Sr14NiCoO16 (#123) by ML-r²SCAN+U => volume per atom 16.6 Å³ per atom
ZrTeS4 (#12) by ML-r²SCAN+rVV10 => volume per atom 24.1 Å³ per atom
ScTaTiN4O (#10) by ML-r²SCAN => volume per atom 10.8 Å³ per atom
Li5HfAs3 (#14) by ML-HSE => volume per atom 17.5 Å³ per atom